Estimated by a model fitted to DFT

{"formula": "rutile germanium oxide", "case": "C–Mg defect pair (C_Ge–Mg_Ge)", "xc": "surrogate hybrid DFT (HSE06)", "E_bind (neutral pair from neutral constituents, positive = bound) [eV]": 1.26}
{"formula": "tungstenite (tungsten disulphide)", "sg": "P63/mmc", "case": "Zr–Zr defect pair (Zr_W–Zr_W)", "xc": "ML-hybrid DFT (HSE06)", "E_bind (Fermi energy at the valence band edge, positive = bound) [eV]": 0.16}
{"formula": "HfZrO4", "sg": "Pc", "case": "C on O's site next to Na on Zr's site, an ordered alloy", "xc": "surrogate hybrid DFT (HSE06)", "E_bind (C_O^{0} + Na_Zr^{-3} -> (C_O–Na_Zr)^{-3}, positive = bound) [eV]": 0.49}
{"formula": "β-silicon nitride", "sg": "P63/m", "case": "C–Ga defect pair (C_N–Ga_N)", "xc": "ML-predicted hybrid DFT (HSE06)", "E_bind (neutral pair from neutral constituents, positive = bound) [eV]": 1.48}
{"formula": "alpha-aluminium oxide", "case": "Zr–Li defect pair (Zr_Al–Li_i)", "xc": "ML-predicted hybrid DFT (HSE06)", "E_bind (Fermi energy at the conduction band edge, positive = bound) [eV]": 1.47}
{"formula": "ZnTe", "sg": "F-43m", "case": "Cl on Te's site next to Y on Zn's site", "xc": "estimated hybrid DFT (HSE06)", "E_bind (Cl_Te^{+1} + Y_Zn^{+1} -> (Cl_Te–Y_Zn)^{+2}, positive = bound) [eV]": 0.11}
{"formula": "InGaZnO4", "sg": "P2/m", "case": "I on O's site next to a vacancy of O, an ordered alloy", "xc": "surrogate hybrid DFT (HSE06)", "E_bind (I_O^{+1} + V_O^{+2} -> (I_O–V_O)^{+3}, positive = bound) [eV]": 0.02}
{"formula": "alpha-quartz silicon dioxide", "sg": "P3221", "case": "As–C defect pair (As_O–C_O)", "xc": "ML-estimated hybrid DFT (HSE06)", "E_bind (As_O^{+1} + C_O^{+1} -> (As_O–C_O)^{+2}, positive = bound) [eV]": 3.62}